# Surrogate-model predictions for possibly hypothetical materials (not first-principles results)

formula  symmetry  system  method  remark  result
junction between Zn₀.₃₁₂₅Cd₀.₆₈₇₅Se and In₀.₄₃₇₅Al₀.₅₆₂₅As grown on ZnTe(001)  -  -  ML-HSE06 + spin-orbit coupling  this method failed a lab check  electron barrier from the first layer into the second 0.40 eV
Ta₂V₃Ru  #164  -  ML-r2SCAN+rVV10  -  formation energy -0.21 eV/atom
Im-3m Fe(110) on C2/c LuNbO4(110)  -  -  ML-r2SCAN+rVV10 with HSE06 band edges  this method failed a lab check  electron barrier 1.42 eV
RbZnCl₃  #12  -  ML-r2SCAN+rVV10  -  mean electron effective mass 0.45 m_e
a-Si₀.₆Nb₀.₄O₁.₆N₀.₄/1L-MoS₂  -  -  ML-r2SCAN with hybrid band edges  a learned potential made the glass; this method failed a lab check  electron barrier 0.96 eV
crystalline NbZrN₂ gate on a-Al₂O₃  -  -  ML-DFT (r2SCAN)  a learned potential made the glass; this method failed a lab check  effective work function 4.08 eV
HfS₂(0001) (P-3m1) on an AgCd₂GaS₄(100) (Pmn2₁) substrate  -  -  ML-r2SCAN+rVV10 with HSE06 band edges  -  valence offset (film less substrate) -0.24 eV
NaCl(110) (Fm-3m) on a Ge₂Sb₂Te₅(0001) (P-3m1) substrate  -  -  ML-r2SCAN+rVV10 with HSE06 band edges  -  valence offset (film less substrate) -2.96 eV
junction between SrTiO₃ and Sr₀.₅Pb₀.₅Sn₀.₅Ge₀.₅O₃ grown on PrScO₃(001)  -  -  an ML model of a dielectric-dependent hybrid + spin-orbit coupling  this method failed a lab check  electron barrier from the first layer into the second -0.62 eV
Fm-3m VN(100) on Fm-3m RbH(100)  -  -  ML-r2SCAN+rVV10 with HSE06 band edges  this method failed a lab check  electron barrier 1.14 eV
SrAg₂GeS₄  #121  (110) slab, from the bulk band edges  ML-hybrid DFT (HSE06)  -  ionization energy 4.73 eV
Y₄ZnSe₃  #166  -  ML-r2SCAN+rVV10  -  bulk modulus 75 GPa